Calculated results with some random noise added

According to approximate HSE06, a single Al atom replacing In paired with Ga occupying one In site at nearest-neighbour distance in bixbyite In2O3 has a position of the +1/0 level above the VBM of 1.48 eV.